These calculated values have been blurred a little, so none is exact

crystal, space group, case, method, remark, result
4H-SiC, -, 1NN complex of the S-on-C substitution with the Si-on-C substitution, approximate HSE06, -, +1/0 level relative to the VBM 3.25 eV
wurtzite GaN, -, Zn on Ga's site, approximate HSE06, -, transition level above valence band (0/-1) 0.34 eV
Ga2O3, -, "He atom at an interstitial site [0], β-phase", approximate r2SCAN, -, migration barrier (along [0 1 0]) 0.68 eV
Si-I, -, P_Si-Si_i pair, approximate HSE06, P_Si–Si_i(-1) has rearranged away from the named sites, binding energy (positive if they attract) (P_Si(+1) + Si_i(-1) + e⁻ → P_Si–Si_i(-1)) 2.06 eV
2H-MoS2, P63/mmc, P on S's site next to P on S's site, approximate HSE06, P_S–P_S(0) has its parts in two layers, neutral complex dissociation energy 0.47 eV
monoclinic HfO2, P21/c, aluminum on the hafnium site paired with a Cu_i interstitial, approximate HSE06, -, transition level above valence band (+3/+2) 0.31 eV
bixbyite In2O3, Ia-3, magnesium in place of one indium atom paired with titanium substituting for indium, approximate HSE06, -, pair binding energy (Mg_In(0) + Ti_In(+1) → Mg_In–Ti_In(+1)) 0.13 eV
HfZrO4, Pc, "substitutional C on the O sublattice next to substitutional La on the Zr sublattice, an ordered alloy", approximate HSE06, the host may rearrange around C_O–La_Zr(+3); the host may rearrange around C_O(+4), binding energy for E_F pinned at mid-gap 1.4 eV
orthorhombic Si2N2O, -, 1NN complex of the N-on-O substitution with N at a site normally held by O, approximate HSE06, -, transition level above valence band (+2/+1) 0.21 eV
2H-WSe2, P63/mmc, complex of substitutional Cl on the Se site and the Re-on-W substitution at nearest-neighbour separation, approximate HSE06, the donor level of Re_W is probably too deep, pair binding energy (Cl_Se(+1) + Re_W(0) → Cl_Se–Re_W(+1)) 0.38 eV
θ-Al2O3, C2/m, 1NN complex of substitutional Hf on the Al site with an empty O lattice site, approximate HSE06, -, neutral binding energy 0.91 eV
zincite (ZnO), -, Ga replacing a Zn atom beside Ag replacing a Zn atom, approximate HSE06, -, position of the +1/0 level above the VBM 0.52 eV
GeO2, P42/mnm, "migration of interstitial carbon, rutile, charge +4", approximate r2SCAN, -, migration enthalpy (along [0 0 1]) 1.29 eV
litharge-type SnO, -, nearest-neighbor pair of yttrium in place of one tin atom and yttrium on the tin site, approximate HSE06, -, "complex binding energy, Y_Sn(+1) + Y_Sn(+1) + 2 e⁻ → Y_Sn–Y_Sn(0) 0.61 eV"
NiSi, Pnma, "Ni-site Pt with an adjacent Ni vacancy, orthorhombic", approximate r2SCAN, -, diffusion barrier (along [0 1 0]) 2.82 eV
rock-salt MgO, -, Al_Mg substitution paired with an oxygen vacancy, approximate HSE06, -, transition level above valence band (+2/+1) 3.41 eV
ZnTe, F-43m, H atom at an interstitial site beside a H atom at an interstitial site, approximate HSE06, -, binding energy when E_F lies at the valence band's top 0.26 eV
bixbyite Sc2O3, -, O vacancy beside Mg at a Sc site, approximate HSE06, -, ε(0/-1) measured down from the conduction band edge 1.08 eV
zinc-blende GaAs, -, B on Ga's site next to O on As's site, approximate HSE06, B_Ga–O_As(-3) has rearranged away from the named sites; the host may rearrange around O_As(-1), stabilization energy of the pair in B_Ga(0) + O_As(-1) + 2 e⁻ → B_Ga–O_As(-3) 0.9 eV
hexagonal La2O3, -, Al-on-La substitution and N on the O sublattice on neighbouring sites, approximate HSE06, N_O(+4) may not be converged, binding energy of the pair in charge state +4 1.61 eV
SiGe, F-43m, "Na interstitial carrying total charge +1, ordered zinc-blende", approximate HSE06, -, hopping barrier for long-range diffusion (in all three dimensions) 1.36 eV
wurtzite AlN, -, Ga_Al-Ge_Al complex, approximate HSE06, -, binding energy for all-neutral constituents 0.13 eV
"In0.5Ga0.5As, with In and Ga in alternate (001) planes (the real alloy is mostly random)", -, one Si atom in place of a host Ga atom and substitutional Sn on the In site side by side, approximate HSE06, -, binding energy of the pair in charge state +2 -0.12 eV
SnO2, -, "Cu(i) with charge +2, rutile, unpaired electrons: 1", approximate HSE06, -, hopping barrier for long-range diffusion (along [0 0 1]) 0.17 eV